Estimates, from a fitted model

Columns: ML-estimated formation enthalpy [eV/at.]; ML-estimated shear modulus G [gigapascals]; ML-estimated bulk modulus [GPa]; ML-estimated Debye temperature Θ_D [K]
Ta3Ge: -0.24 81 200 260
orthorhombic Ge2 Ni3 (Cmc2₁, #36): -0.32 63 165 390
Ca1 H3 O5 P1: -2.19 24.5 51 450
Be1 S4 Se3 Sm4: -2.10 35.7 73 270
Bi2 Br7 K1: -1.00 5.9 14.4 110
Gd2 Ge1 Te4: -1.14 23.4 44.4 190
Ca4Al6SeO16 (Pcc2): -3.17 34.2 85 490
K1 O15 Sb5 W2: -1.80 31.5 48.6 290
Cr2Se3O12: -1.20 37.9 53 410
Br3 Dy1 O9: -0.66 18.9 35.9 260
CaCuPb2O6: -1.42 47.4 119 320
Au1 Se2 Tl1: -0.17 12.9 33.9 130
C1 O4 Yb4: -2.82 57 113 330
Ga21Pt8 (I41/a): -0.50 49.2 124 290
NaWN2 (R3): -0.65 98 155 450
cubic HfAl₀.₄₅Zn₂.₅₅ (Pm-3m, #221): -0.34 59 105 320
Ho1 K1 Se2: -1.99 25.3 40.4 240
I1 O2 Rb1: -1.08 10.6 23.5 170
Rh2SeO2 (P-3m1): -0.76 62 166 350
Tm3Bi2: -0.85 33.0 65 190
K4TiO4: -2.33 14.8 39.0 300
In5 Ir2: -0.28 52 112 250
Al1 Ge2 Na1 O6: -2.42 67 115 580
cubic Co₀.₆₅Fe₂.₃₅O₄ (Fd-3m, #227): -1.64 61 183 530